Machine-learning estimates, not calculations

HoHg(100) deposited on Bi2TeO6(010) by surrogate r2SCAN+rVV10 (remark: this method failed a lab check: work of separation) -> work of separation 5.3 J/m²